Au$_{3}$PtSi$_{10}$Sn (P3m1, No. 156)
functional: ML-r²SCAN
Drude plasma energy ħΩ_p: 3.52 eV

Cs2KAu3Bi2 (R-3m)
functional: ML-r²SCAN
ε$_{∞}$ (r2SCAN): 8.9

Ca3Te2O9 (R-3c)
functional: ML-r2SCAN+rVV10
compression modulus: 94 GPa

SrZnAsF (P4/nmm), La on Sr's site
functional: ML-r2SCAN with HSE06 band edges
remark: further charges may be stable
ε(+1/0) − E$_{v}$: 1.42 eV